A fitted model's guesses for possibly hypothetical materials (not calculations).

When Ti3Mn3V2WC7 in #12 is calculated with ML-r2SCAN, quasi-harmonic to first order, the α_V/3 at 300 K (r2SCAN) is 6.7 ppm/K. When K2TlInO4 in #166 is calculated with ML-r2SCAN meta-GGA, the mean linear CTE at 300 K is 15.1 ppm/K. When La5Mg2In in #139 is calculated with ML-r2SCAN meta-GGA, the mean linear CTE at 300 K is 13.6 ppm/K. When La4MnOTe6 in P63mc is calculated with ML-r2SCAN meta-GGA, the mean linear CTE at 300 K is 14.9 ppm/K. We ran ML-r2SCAN+rVV10, quasi-harmonic to first order on Na3NpS4 in #13 and found that its α_V/3 at 300 K (r2SCAN) is 24.7 ppm/K. We ran ML-r2SCAN, quasi-harmonic to first order on IrPbO4 in Pmn21 and found that its α_V/3 at 300 K (r2SCAN) is 6.1 ppm/K. When Zr3TiTc4N5 in Pm-3m is calculated with ML-r2SCAN, quasi-harmonic to first order, the α_V/3 at 300 K (r2SCAN) is 6.6 ppm/K. When Sc5Ta3B4C6 in #117 is calculated with ML-r2SCAN, quasi-harmonic to first order, the α_V/3 at 300 K (r2SCAN) is 5.7 ppm/K.